Machine-learning estimates, not calculations

With ML-estimated HSE06, we obtain for a complex of Be at a Hf site and S replacing an O atom in monoclinic HfO2 (P21/c) (remark: shallow levels aren't counted) a E_C − ε(+6/+4) of 5.03 eV.